Surrogate-model predictions

Compound & Space group & System & Functional & Remark & Result \\
\hline
monoclinic HfO2 & P2_1/c, no. 14 & (P(Hf) + H(i)) complex & ML-HSE06 & shallow levels aren't counted & transition level ε(2-/4-) measured from the VBM 5.31 eV \\
4H-SiC & - & (K(Si) + P(Si)) complex & estimated HSE06 & shallow levels aren't counted & transition level ε(0/-) measured from the VBM 1.43 eV \\